Within ML-r²SCAN, BaMg8Cd3S12 in P1 is found to have a lattice contribution to the thermal conductivity at 300 K (directional average, single isotope per element, r2SCAN + BTE) of 3.02 W/m-K.